Rough figures, taken from calculations and perturbed at random

tetragonal SrTiO3 (I4/mcm), strontium divacancy (V(Sr)–V(Sr)); approximate DFT-HSE06 (remark: sensitive to the host's soft mode; the perfect host can distort, which the reference lacks; the host may rearrange around v_Sr–v_Sr(0); the host may rearrange around v_Sr–v_Sr(-1)); acceptor ionization energy (0/-1): 0.32 eV